CrTiNbO6 in Cm
functional: ML-r2SCAN+U and HSE06
highest LO frequency of the IR-active modes: 885 cm-1

KTiO(VO4) in Pnma
functional: ML-r2SCAN meta-GGA
highest LO frequency of the IR-active modes: 1044 cm-1

tetragonal Na2GaBS4 in I-4, #82
functional: ML-r2SCAN meta-GGA
highest LO frequency of the IR-active modes: 683 cm-1

Al3In6Sb2AsS9 in R3m
functional: ML-r2SCAN and r2SCAN+rVV10
highest LO frequency of the IR-active modes: 492 cm-1

rhombohedral Mn2Sc3CrS8 in R-3m, #166
functional: ML-r2SCAN and HSE06
highest LO frequency of the IR-active modes: 388 cm-1

Tl2BaCr2O8 in R-3m
functional: ML-r2SCAN meta-GGA
highest LO frequency of the IR-active modes: 951 cm-1

monoclinic distrontium silicate in P21/c, #14
functional: ML-r2SCAN meta-GGA
highest LO frequency of the IR-active modes: 1004 cm-1

tetragonal Ac5CuF8 in I-4, #82
functional: ML-r2SCAN and HSE06
highest LO frequency of the IR-active modes: 342 cm-1

hexagonal SrNpSbO6 in P63/mcm, #193
functional: ML-r2SCAN meta-GGA
highest LO frequency of the IR-active modes: 697 cm-1

trigonal Ca3Mg2GeBi2 in P-3, #147
functional: ML-r2SCAN and r2SCAN+rVV10
highest LO frequency of the IR-active modes: 277 cm-1

monoclinic Ca2Mg3H10 in C2/m, #12
functional: ML-r2SCAN meta-GGA
highest LO frequency of the IR-active modes: 1454 cm-1

rhombohedral Li2CaAg2O3 in R-3m, #166
functional: ML-r2SCAN meta-GGA
highest LO frequency of the IR-active modes: 660 cm-1

CsNdTe2 in R-3m
functional: ML-r2SCAN+rVV10 and r2SCAN
highest LO frequency of the IR-active modes: 158 cm-1

monoclinic ZnCr2F8 in C2/m, #12
functional: ML-r2SCAN and r2SCAN+rVV10
highest LO frequency of the IR-active modes: 707 cm-1

orthorhombic Mn3ScO6 in Pnma, #62
functional: ML-r2SCAN+U and HSE06
highest LO frequency of the IR-active modes: 759 cm-1

monoclinic AcNbO4 in P21/c, #14
functional: ML-r2SCAN meta-GGA
highest LO frequency of the IR-active modes: 818 cm-1

rhombohedral CuBi2O4 in R3m, #160
functional: ML-PBEsol+U
highest LO frequency of the IR-active modes: 589 cm-1

monoclinic tristrontium magnesium disilicate in P21/c, #14
functional: ML-r2SCAN meta-GGA
highest LO frequency of the IR-active modes: 1050 cm-1

orthorhombic BaIn4Se7 in Pmn21, #31
functional: ML-r2SCAN meta-GGA
highest LO frequency of the IR-active modes: 253 cm-1

triclinic C13H15NO5S in P-1, #2
functional: ML-r2SCAN+rVV10 and r2SCAN
highest LO frequency of the IR-active modes: 3381 cm-1

monoclinic NaInP2Te6 in C2/c, #15
functional: ML-r2SCAN meta-GGA
highest LO frequency of the IR-active modes: 377 cm-1

orthorhombic ZrTaO4Br in P2221, #17
functional: ML-r2SCAN meta-GGA
highest LO frequency of the IR-active modes: 925 cm-1

rhombohedral Bi4MgS7 in R3m, #160
functional: ML-r2SCAN and r2SCAN+rVV10
highest LO frequency of the IR-active modes: 315 cm-1

orthorhombic BaSrP2O7 in Pnma, #62
functional: ML-r2SCAN meta-GGA
highest LO frequency of the IR-active modes: 1211 cm-1

triclinic Ca4FeF10 in P-1, #2
functional: ML-r2SCAN+U and HSE06
highest LO frequency of the IR-active modes: 507 cm-1

tetragonal Be3SnGeAs4P2 in I-4, #82
functional: ML-r2SCAN meta-GGA
highest LO frequency of the IR-active modes: 581 cm-1

monoclinic ordered AcIn0.5Al0.5O3 in P21/c, #14
functional: ML-r2SCAN meta-GGA
highest LO frequency of the IR-active modes: 684 cm-1

monoclinic CaLa2WO7 in P21/c, #14
functional: ML-r2SCAN meta-GGA
highest LO frequency of the IR-active modes: 785 cm-1

tetragonal CaZn2NiF8 in I-4, #82
functional: ML-r2SCAN+U and HSE06
highest LO frequency of the IR-active modes: 544 cm-1

BaAcInH8 in P-6
functional: ML-r2SCAN meta-GGA
highest LO frequency of the IR-active modes: 1502 cm-1

orthorhombic ordered Mg0.6Zn0.4GaPO5 in Pmmm, #47
functional: ML-r2SCAN meta-GGA
highest LO frequency of the IR-active modes: 1207 cm-1

orthorhombic lanthanum lutetium oxide in Pnma, #62
functional: ML-r2SCAN meta-GGA
highest LO frequency of the IR-active modes: 613 cm-1